# Surrogate-model predictions for possibly hypothetical materials

ML-r2SCAN gives the (100) surface of Mg6Zn2CdGaAsS9 [C2221] a r2SCAN-calculated hydrogen adsorption energy ΔE_H of 0.8 eV.

ML-RPBE predicts that a (10-14)-oriented rhombohedral ordered LaTe0.75S0.25 surface [R-3m, rhombohedral] has a nitrogen adsorption energy calculated with the RPBE functional of -0.1 eV.

ML-RPBE predicts that a (110)-oriented cubic AlMnIr2 surface [P-43n, cubic] has a *CO adsorption energy ΔE from RPBE of -1.9 eV.

ML-r2SCAN predicts that the (110) surface of Ta3Os2C3 [I4/mmm] has a CO adsorption energy (r2SCAN) of -2.1 eV.

an ML model of the study of adsorption in HSE06 (starting from r²SCAN's structures) gives a (10-10)-oriented hexagonal Ti3Zn2O8 surface [P6_3mc, hexagonal] an Ead of H using HSE06 of -0.2 eV.

ML-r2SCAN gives a (010)-oriented orthorhombic Ru2MgP surface [Cmcm, orthorhombic] a NH3 adsorption energy (r2SCAN) of -0.9 eV.

an ML model of the study of adsorption in HSE06 (starting from r²SCAN's structures) predicts that a (111)-oriented orthorhombic CuPtScDy surface [Pmc2_1, orthorhombic] has an E_ads of CO (HSE06) of -1.7 eV.

ML-r2SCAN predicts that a (111)-oriented fcc Cu surface has a NH3 adsorption energy (r2SCAN) of -0.6 eV.

an ML model of the study of adsorption in HSE06 (starting from r²SCAN's structures) gives a (0001)-oriented trigonal InFe2 surface [P-3m1, trigonal] an Ead of N using HSE06 of 0.3 eV.

ML-r2SCAN predicts that a (001)-oriented monoclinic Pt4Ni5 surface [C2/m, monoclinic] has a r2SCAN-calculated hydrogen adsorption energy ΔE_H of -0.5 eV.

ML-RPBE predicts that a (321)-oriented tetragonal Sn4CuRu surface [I4/mcm, tetragonal] has a *CO adsorption energy ΔE from RPBE of -1.3 eV.

ML-RPBE predicts that a (01-18)-oriented rhombohedral AuPdLa2 surface [R3m, rhombohedral] has a hydrogen adsorption energy calculated with the RPBE functional of -0.5 eV.

an ML model of the study of adsorption in HSE06+D4 (starting from r²SCAN's structures) predicts that a (11-26)-oriented rhombohedral Am7O12 surface [R-3, rhombohedral] has a S adsorption energy (HSE06+D4) of -0.3 eV.

ML-r2SCAN predicts that a (10-10)-oriented hexagonal PbPt2CuSb2 surface [P6_3/mmc, hexagonal] has a r2SCAN-calculated sulfur adsorption energy ΔE_S of -0.4 eV.

an ML model of the study of adsorption in HSE06 (starting from r²SCAN+rVV10's structures) predicts that a (010)-oriented orthorhombic W2MoSc2C5 surface [Pmm2, orthorhombic] has an E_ads of CO (HSE06) of -2.3 eV.

ML-RPBE predicts that a (112)-oriented tetragonal Zn3W surface [I4/mmm, tetragonal] has a *CO adsorption energy ΔE from RPBE of -2.0 eV.